Estimates for ideal, clean interfaces

1. P6222 NbSi2(10-10) on I-42d AgGaTe2(101): ML-predicted r2SCAN+rVV10 (remark: this method failed a lab check: work of separation) work of separation W_sep 1.7 J m⁻²
2. Ni3Sn4(001) (C2/m)/Ti2AlC(0001) (P63/mmc) interface: ML-predicted r2SCAN+rVV10 work of separation W_sep 3.7 J m⁻²
3. Pm-3m CoGa(110) on Pm-3m YZn(110): ML-predicted r2SCAN+rVV10 work of separation W_sep 2.9 J m⁻²
4. I4/mcm Ta2B(101) on Pm-3m VTc(100): ML-predicted r2SCAN+rVV10 work of separation W_sep 6 J m⁻²
5. NiSi2(110) (Fm-3m)/ZrPtGe(100) (Pnma) interface: ML-predicted r2SCAN+rVV10 work of separation W_sep 3.4 J m⁻²
6. Hf(0001) (P63/mmc)/Nb5Te4(110) (I4/m) interface: ML-predicted r2SCAN+rVV10 work of separation W_sep 2.3 J m⁻²
7. Mo2N(101) (I41/amd)/LaMg(111) (Pm-3m) interface: ML-predicted r2SCAN+rVV10 work of separation W_sep 3.2 J m⁻²
8. HfRu(111) (Pm-3m)/NiTe2(0001) (P-3m1) interface: ML-predicted r2SCAN+rVV10 work of separation W_sep 2.6 J m⁻²
9. NbAs2(001) (C2/m)/Te2O5(001) (P21) interface: ML-predicted r2SCAN+rVV10 (remark: this method failed a lab check: work of separation) work of separation W_sep 2 J m⁻²
10. LaMg2(111) (Fd-3m)/YIr2(111) (Fd-3m) interface: ML-predicted r2SCAN+rVV10 work of separation W_sep 3.2 J m⁻²
11. Fm-3m PaAs(100) on Cmcm LaRh(010): ML-predicted r2SCAN+rVV10 work of separation W_sep 2 J m⁻²
12. Mg(10-10) (P63/mmc)/LaRu2(111) (Fd-3m) interface: ML-predicted r2SCAN+rVV10 work of separation W_sep 2.1 J m⁻²
13. Ni3Sn4(100) (C2/m)/Sr3Ti2O7(001) (I4/mmm) interface: ML-predicted r2SCAN+rVV10 (remark: this method failed a lab check: work of separation) work of separation W_sep 1.5 J m⁻²
14. Mo3Ga(100) (Pm-3n)/AlTi4N3(0001) (P63/mmc) interface: ML-predicted r2SCAN+rVV10 work of separation W_sep 5 J m⁻²
15. Ti4O5(101) (I4/m)/Ga(100) (Cmce) interface: ML-predicted r2SCAN+rVV10 work of separation W_sep 2.6 J m⁻²
16. Fm-3m HfN(100) on R-3m RbHoSe2(10-14): ML-predicted r2SCAN+rVV10 (remark: this method failed a lab check: work of separation) work of separation W_sep 1 J m⁻²
17. Im-3m Li(110) on I-42d CuGaS2(110): ML-predicted r2SCAN+rVV10 (remark: this method failed a lab check: work of separation) work of separation W_sep 1.6 J m⁻²
18. Pm-3m KMgF3(100) on P-4m2 InGaP2(001) [zincblende (100)]: ML-predicted r2SCAN+rVV10 work of separation W_sep 0.7 J m⁻²
19. LiGa(111) (Fd-3m)/Nd(0001) (P63/mmc) interface: ML-predicted r2SCAN+rVV10 work of separation W_sep 1.5 J m⁻²
20. Ge2As2Te5(0001) (P-3m1)/BaSe3(100) (P-421m) interface: ML-predicted r2SCAN+rVV10 work of separation W_sep 0.4 J m⁻²
21. Zr3Te(110) (I-4)/NdCd(100) (Pm-3m) interface: ML-predicted r2SCAN+rVV10 work of separation W_sep 2.8 J m⁻²
22. Fm-3m Co(111) on Pnma Ni2Ge(101): ML-predicted r2SCAN+rVV10 work of separation W_sep 3.7 J m⁻²
23. P4/nmm ZrSiS(001) on Fm-3m Co2FeAl(111): ML-predicted r2SCAN+rVV10 work of separation W_sep 1.8 J m⁻²
24. Ag2F(10-10) (P-3m1)/MgF2(101) (P42/mnm) interface: ML-predicted r2SCAN+rVV10 (remark: this method failed a lab check: work of separation) work of separation W_sep 0.8 J m⁻²
25. MnPt(110) (P4/mmm)/AlGaAs2(100) (P-4m2) [zincblende (110)] interface: ML-predicted r2SCAN+rVV10 (remark: this method failed a lab check: work of separation) work of separation W_sep 2.2 J m⁻²
26. Sc3InN(110) (Pm-3m)/Na2PtO2(001) (Immm) interface: ML-predicted r2SCAN+rVV10 (remark: this method failed a lab check: work of separation) work of separation W_sep 1.9 J m⁻²
27. CaI2(0001) (P-3m1)/Ba2NF(0001) (R-3m) interface: ML-predicted r2SCAN+rVV10 work of separation W_sep 0.3 J m⁻²
28. Sc2C(0001) (P-3m1)/LaSn3(111) (Pm-3m) interface: ML-predicted r2SCAN+rVV10 work of separation W_sep 2.5 J m⁻²
29. Ce(001) on CaF2(111) (fluorite structure): ML-predicted r2SCAN+rVV10 (remark: this method failed a lab check: a work of adhesion's change between two substrates) work of separation W_sep 0.7 J m⁻²
30. Ag(111) (Fm-3m)/Ta2Ni(211) (I4/mcm) interface: ML-predicted r2SCAN+rVV10 work of separation W_sep 3.1 J m⁻²
31. InS(010) (Pnnm)/BaAl2O4(0001) (P6322) interface: ML-predicted r2SCAN+rVV10 work of separation W_sep 1.1 J m⁻²
32. Pd3S(001) (Cmcm)/Gd3GaO6(110) (Cmc21) interface: ML-predicted r2SCAN+rVV10 (remark: this method failed a lab check: work of separation) work of separation W_sep 1.3 J m⁻²